Estimated by a model fitted to DFT

{"compound": "hexagonal Co(0001) on an orthorhombic Ag3PS4(010) substrate", "method": "ML-predicted r²SCAN+rVV10", "remark": "this method failed a lab check: work of separation", "work of separation [J/m²]": 1.7}
{"compound": "orthorhombic Ag2GeS3(100) on a hexagonal MoTe2(0001) substrate", "method": "ML-predicted r²SCAN+rVV10", "work of separation [J/m²]": 0.3}
{"compound": "hexagonal V2AlC(10-10) on a tetragonal CdGeAs2(110) substrate", "method": "ML-predicted r²SCAN+rVV10", "remark": "this method failed a lab check: work of separation", "work of separation [J/m²]": 1.3}
{"compound": "orthorhombic PtGe(001) on a hexagonal AlB2(10-12) substrate", "method": "ML-predicted r²SCAN+rVV10", "work of separation [J/m²]": 2}
{"compound": "MAX-phase Ti2AlN(0001) on a delafossite CuCrO2(1-102) substrate", "method": "ML-predicted r²SCAN+rVV10", "remark": "this method failed a lab check: work of separation", "work of separation [J/m²]": 3.9}
{"compound": "cubic YZn(100) on a hexagonal MoC(11-20) substrate", "method": "ML-predicted r²SCAN+rVV10", "work of separation [J/m²]": 3.4}
{"compound": "fluorite-type NiSi2(111) on a rhombohedral KErTe2(11-20) substrate", "method": "ML-predicted r²SCAN+rVV10", "remark": "this method failed a lab check: work of separation", "work of separation [J/m²]": 0.8}
{"compound": "Cu(001) on Ga2O3(010) (β-gallia structure)", "method": "ML-predicted r²SCAN+rVV10", "remark": "this method failed a lab check: a work of adhesion's change between two substrates", "work of separation [J/m²]": 1.8}
{"compound": "hexagonal MnAs(10-11) on a hexagonal Pd2Si(0001) substrate", "method": "ML-predicted r²SCAN+rVV10", "work of separation [J/m²]": 2.2}
{"compound": "orthorhombic GeSe(001) on a CsCl-type TlCl(110) substrate", "method": "ML-predicted r²SCAN+rVV10", "work of separation [J/m²]": 0.3}
{"compound": "Na(110) coating on Mo2N(100) (anti-anatase structure)", "method": "ML-predicted r²SCAN+rVV10", "remark": "this method has passed no lab check, and failed one on pairs that react", "work of separation [J/m²]": 1.1}
{"compound": "Pm-3m NbO(110) on P42/nmc ZrO2(100)", "method": "ML-predicted r²SCAN+rVV10", "remark": "this method failed a lab check: work of separation", "work of separation [J/m²]": 1.6}